Within ML-r2SCAN, without spin-orbit coupling, over all directions, SrHf$_{3}$As$_{8}$PtO$_{29}$ [Cmmm] is found to have a CBM effective mass of 0.61 m_e.